Properties predicted by machine learning for known or invented materials.

Calculations on HfTiMnIr [F$\bar{4}$3m] with ML-DFT (r2SCAN) yield a compression modulus of 216 GPa.

With ML-DFT (r2SCAN), we obtain for glassy Ta$_{0.41}$Si$_{0.3}$Ti$_{0.29}$O$_{2.205}$ (remark: a learned potential made the glass) an E$_{form}$ of -2.9 eV per atom.

With ML-DFT (r2SCAN), we obtain for Sc$_2$Gd(AsO$_4$)$_3$ (110) [Imma] a surface energy σ of 0.8 J/m^2.

Calculations on the (100) surface of bismuth orthoniobate (BiNbO$_4$) [P2$_1$/c] with ML-r2SCAN+rVV10 yield a surface energy σ of 0.6 J/m^2.